Neural-network predictions for known or invented materials

PbCd16Be7O24 (Pm), (010)-oriented surface | ML-RPBE | E_ads(N) from RPBE 2.24 eV